ML-DFT (r2SCAN) predicts that a-B15C5Fe36Ti44 (remark: a learned potential made the glass) has a density ρ of 5.68 g cm⁻³.